Machine-learning estimates, not calculations

Zr(10-10) [P6_3/mmc]/CaAl4O7(110) [C2/c] stack; ML-estimated r²SCAN+rVV10 (remark: this method failed a lab check: work of separation); ideal work of separation: 2.3 J m⁻²